Task: estimate the ML-r²SCAN result for Na₂O₁₂Te₃Ti in C2/m, monoclinic (temperature: 300).
Answer: mean κ_lat at room temperature with no phonon–isotope scattering (r2SCAN phonon BTE) 3.3 W m-1 K-1

Q: What does ML-r2SCAN+U give for Ca₁₅Cu₈Ir₈MgO₄₈ in P4̄m2, tetragonal?
A: The ΔEf is -1.81 eV/atom.